Properties predicted by machine learning (not first-principles results):

| compound | space group | system | functional | WF [eV] |
|---|---|---|---|---|
| iron carbide Fe5C | No. 164 | (01-12)-oriented surface | ML-r²SCAN+rVV10 | 4.47 |
| (110)-oriented Sc3GeC surface | No. 63 | - | ML-DFT (r2SCAN) | 3.02 |
| ZrNb4 intermetallic | No. 12 | (131)-oriented surface | ML-DFT (r2SCAN) | 4.42 |
| gold molybdenum oxide Au4MoO4 | No. 139 | (110)-oriented surface | ML-DFT (r2SCAN) | 5.59 |